# ML estimates for possibly hypothetical materials (not calculations)

ML-DFT (r2SCAN) predicts that the (100) face of Na3PO4 [I-43m] (from the bulk band edges) has an ionization potential of 5.3 eV.
ML-DFT (r2SCAN) predicts that largely disordered HfPt on amorphous HfO2 (remark: a learned potential made the glass) has an unrelaxed interfacial separation energy per unit area of 4.1 J/m2.
ML-r2SCAN+rVV10 gives Ge24Se28Si26Te22 glass (remark: a learned potential made the glass) a formation energy E_f of -0.1 eV atom⁻¹.
ML-DFT (r2SCAN) gives Ag2ZrF6 [C2/c] a conduction-band effective mass of 0.6 m₀.